Neural-network predictions (not first-principles results)

Q: What does ML-r2SCAN meta-GGA give for GdIn3O6 in Amm2?
A: The ε_elec from r2SCAN is 4.43.

Q: What does ML-r²SCAN and r²SCAN+rVV10 give for trigonal Cd3S2Te in P3221?
A: The electronic contribution to the dielectric constant is 7.03.